Estimates, from a fitted model

# ML-estimated band gap E_g [electron volts]
Ce₁.₈₄Gd₀.₁₆TeO₂: 2.11
AlP₀.₅Sb₀.₅: 1.84
strontium oxide (Sr₂O₃) (P2₁/c): 4.06
ErV₂Y₀.₉Gd₀.₁O₈: 3.64
Mn0.08Hg0.92S: 1.63
cesium neodymium zinc sulfide (CsNdZnS₃): 3.23
silver indium bismuth telluride (Ag₉In₀.₇₅Bi₀.₂₅Te₆): 0.56
Fe2SO2: 1.30
Al₂Si₀.₉₇Ge₀.₀₃Se: 1.79
MgCu2GeTe4 (I-4): 0.95
TlInP₂S₆: 2.50
Cr0.27Fe1.73O3: 1.98
LiZn4(BO3)3: 2.86
Rb₃PS₃Se: 3.07
As₀.₉₇Ge₀.₀₃: 0.87
AsAuRb₂S₄: 2.01